Machine-learning estimates, not calculations

Compound, Space group, Case, Method, Remark, Result
InGaZnO4, P2/m, "substitutional La on the In site and substitutional Sr on the In site side by side, an ordered alloy", surrogate HSE06, -, binding energy with the Fermi level at the valence band's top 0.02 eV
zinc blende GaAs, #216, "interstitial vanadium diffusion, q=+3", ML-predicted HSE06 hybrid DFT, -, migration barrier 1.34 eV
CdTe, F-43m, "diffusing Sr interstitials carrying total charge +2, zinc-blende", ML-predicted HSE06, -, migration barrier 1.04 eV
silicon, -, F on Si's site next to Ge on Si's site, surrogate HSE06, -, binding energy for all-neutral constituents 0.49 eV
θ-Al2O3, -, vacancy on the Al sublattice and the Li_i defect on neighbouring sites, ML-estimated HSE06, -, binding energy of the complex formed via v_Al(0) + Li_i(+1) → v_Al–Li_i(+1) 1.08 eV
bulk hexagonal BN, -, nearest-neighbor pair of a hydrogen interstitial and hafnium at a boron site, estimated HSE06, shallow levels aren't counted, +2/0 thermodynamic level (from VBM) 1.68 eV
beta-Si3N4, P63/m, Ti at a Si site beside Ta in place of one Si atom, ML-HSE06, -, binding energy associated with Ta_Si(-1) + Ti_Si(-2) → Ta_Si–Ti_Si(-3) 0.03 eV
4H-SiC, -, N on C's site next to Zn on Si's site, ML-HSE06, -, E_B (neutral) 3.99 eV
hexagonal La2O3, P-3m1, tellurium replacing an oxygen atom beside scandium on the lanthanum site, ML-HSE06, shallow levels aren't counted, +6/+4 thermodynamic level (from VBM) 0.83 eV
monoclinic HfO2, P21/c, Be_Hf-Zr_Hf pair, surrogate HSE06, shallow levels aren't counted, transition level for +1/0 relative to the VBM 0.72 eV
sinoite (Si2N2O), -, Lu on the Si sublattice with one F atom in place of a host O atom as its nearest neighbour, estimated HSE06, -, binding energy for E_F pinned at the conduction band's bottom 0.13 eV
quartz-type GeO2, -, Cu_Ge-Hf_Ge complex, estimated HSE06, shallow levels aren't counted, transition level below conduction band (+1/0) 4.79 eV